Calculated results with some random noise added

α-quartz SiO2 (space group P3221), C on Si's site next to Hf on Si's site by approximate HSE06 hybrid DFT (remark: C_Si–Hf_Si can rearrange into a lower defect) → binding energy (positive if they attract) (C_Si(0) + Hf_Si(0) → C_Si–Hf_Si(0)) 0.89 eV